Machine-learning estimates, not calculations

| formula | symmetry | case | functional | result |
|---|---|---|---|---|
| beta-SiC | - | Cl on C's site next to interstitial Cu | ML-HSE06 | binding energy (Fermi level at the conduction band's bottom) 1.41 eV |
| α-quartz SiO2 | - | Ga substituting for Si next to a Cr interstitial | ML-predicted HSE06 | binding energy at E_F = the valence band's top 1.5 eV |
| hexagonal La2O3 | - | nearest-neighbor pair of a vacancy on the lanthanum site and substitutional arsenic on the oxygen sublattice | ML-estimated HSE06 | binding energy with the Fermi level at mid-gap 2.34 eV |
| rhombohedral LaAlO3 | - | Cu on Al's site next to W on La's site | ML-HSE06 | binding energy of the complex formed via Cu_Al(-2) + W_La(-1) → Cu_Al–W_La(-3) 0.26 eV |
| 2H-AlN | - | complex of a vacancy on the Al site and a C_i interstitial | ML-predicted HSE06 | E_B (neutral) 6.05 eV |
| α-Ge | - | N on Ge's site next to interstitial F | ML-predicted HSE06 | defect-pair binding energy for N_Ge(+1) + F_i(-1) → N_Ge–F_i(0) 1.13 eV |
| B1 MgO | - | Cr interstitial next to an extra, interstitial H atom | surrogate HSE06 | pair binding energy at total charge +3 -0.51 eV |
| beta-Si3N4 | - | Al at a Si site paired with a La_Si substitution | surrogate HSE06 | association energy for Al_Si(-1) + La_Si(-1) → Al_Si–La_Si(-2) -0.66 eV |
| α-Al2O3 | - | Te_O substitutional defect immediately neighbouring Ga occupying one O site | ML-estimated HSE06 | equilibrium binding energy at mid-gap 1.37 eV |
| HfZrO4 | Pc | Fe at a site normally held by Zr and a single Li interstitial side by side, an ordered alloy | ML-predicted HSE06 | binding energy (Fermi level at the conduction band's bottom) 0.56 eV |
| bixbyite In2O3 | Ia-3 | substitutional tungsten on the indium sublattice next to a nitrogen interstitial | ML-HSE06 | complex binding energy, W_In(+3) + N_i(-1) → W_In–N_i(+2) 2.31 eV |
| wurtzite GaN | P63mc | nearest-neighbor pair of a F atom at an interstitial site and substitutional As on the N sublattice | surrogate HSE06 | complex binding energy, As_N(0) + F_i(-1) → As_N–F_i(-1) 0.16 eV |
| zinc-blende GaP | F-43m | C on Ga's site next to interstitial Fe | ML-HSE06 | charge-conserving binding energy for C_Ga(0) + Fe_i(0) → C_Ga–Fe_i(0) 0.95 eV |
| zircon (ZrSiO4) | - | Li_Zr-N_O complex | ML-predicted HSE06 | energy gain upon Li_Zr(-1) + N_O(+2) → Li_Zr–N_O(+1) 4.21 eV |
| wurtzite ZnO | - | C on O's site next to P on O's site | ML-HSE06 | binding energy (positive if they attract) (Fermi level at the valence band's top) 1.02 eV |
| silicon | - | complex of silver in place of one silicon atom and a fluorine atom at an interstitial site | ML-estimated HSE06 | energy released by the reaction Ag_Si(0) + F_i(+1) → Ag_Si–F_i(+1) 0.76 eV |